Estimates for ideal, clean interfaces

estimated r2SCAN+rVV10 run on Bi12SiO20 (100) [I23]/Rb2SnCl6 (100) [Fm-3m] finished: work per unit area to separate the interface into two free surfaces = 0.33 J/m^2
estimated r2SCAN+rVV10 run on I4/mcm Ta2B(001) on I4/mmm In(001) finished: work per unit area to separate the interface into two free surfaces = 2.63 J/m^2
estimated r2SCAN+rVV10 run on P4/nmm HfSiS(001) on C2/c NdB3O6(10-1) (remark: this method failed a lab check: work of separation) finished: work per unit area to separate the interface into two free surfaces = 0.44 J/m^2
estimated r2SCAN+rVV10 run on bismite-structured Bi2O3 (−101) with a Cu (001) overlayer (remark: this method failed a lab check: a work of adhesion's change between two substrates) finished: reversible work per unit area to separate the interface into two free surfaces = 1.07 J/m^2